The numbers that follow are not calculations or measurements: all are machine-learned estimates of what the specified method would give. Some random noise has been added.

Within surrogate r2SCAN, the segregation energy per dopant atom for interstitial Hf at the interface of In on Si(110) (remark: an idealized interface) comes to -2.3 eV.
If surrogate r2SCAN is used for the amorphous Hf2La2O7/Si(001) heterointerface hosting an extra Cr atom between lattice sites (remark: an idealized interface; a learned potential made the glass), the resulting bulk-to-interface transfer energy (dopant energy at the best interface site minus that in the semiconductor) is about 0.2 eV.
The predicted interfacial segregation energy (energy at the preferred interface site, taking the semiconductor interior as zero) for the alpha-FeSi2/Si(001) heterointerface hosting interstitial Ta (remark: an idealized interface), using surrogate r2SCAN, is about -2.1 eV.
Q: What is the surrogate r2SCAN interfacial segregation energy (energy at the preferred interface site, taking the semiconductor interior as zero) for a single Zn atom replacing Si at the PtTe2/Si(110) interface (remark: an idealized interface)? A: -1.7 eV.
For Zr on Ge(111) with substitutional Te at the interface (remark: an idealized interface), we find the surrogate r2SCAN energy of segregation (dopant at the optimal interface site minus dopant in the semiconductor) to be -2.2 eV.
